Estimates, from a fitted model

# ML-estimated refractive index; ML-estimated static dielectric constant; ML-estimated heat of formation [eV/atom]; ML-estimated band gap energy [eV]; ML-estimated atomic volume [Å³]
EuBi2O4 | 2.29 21 -1.95 1.73 17.66
Cu2H6PF5O4 | 1.51 4.8 -1.62 3.35 9.94
Zn0.9Fe0.1TiO3 | 2.31 31 -2.69 2.77 10.65
Sr2Hf1.5Ti0.5O6 | 2.09 44 -3.62 3.94 13.19
Nd2Pd0.5Pt1.5O7 | 2.47 14 -2.17 1.44 12.85
LuBr3 | 1.87 6.7 -2.12 5.25 33.2
Zn0.2014Hg0.8056Te0.945Sb0.049 | 3.26 20 -0.21 0.31 32.3
Ge5N6 | 2.24 10 -0.22 3.09 12.16
RbAsO2F2 | 1.48 6.1 -2.15 5.32 17.02
YLuO3 | 1.96 17 -3.92 5.89 13.97
K2Ba2S3O12 | 1.59 8 -2.36 7.65 14.99
Cs3CCl7 | 1.58 5.2 -1.55 5.40 32.7
CsRhCl4 | 1.93 5.0 -1.33 1.93 28.5
K2WO3S | 1.75 6.9 -2.03 3.61 20.9
CrKO6Ti2 | 2.14 19 -2.91 2.17 12.13
Bi0.05P0.95 | 3.71 16 -0.03 0.51 20.5
PrIn6CoAl3Se16 | 2.71 13 -0.87 1.60 26.3
Yb2Cu3Ge3O12 | 1.94 11 -2.11 3.11 12.24
ScAsO4 | 1.92 12 -2.58 5.57 11.30
GaF12Zr3N | 1.60 11 -3.56 5.70 13.17
Li3MnPFO7 | 1.81 8 -2.21 2.26 10.77
Hg(NH3)2Cl2 | 1.74 8 -0.49 3.95 12.53
H2Se (dihydrogen selenide) | 1.84 4.7 -0.06 4.24 17.22
Ga3SbO7 | 1.90 12 -2.07 4.40 10.91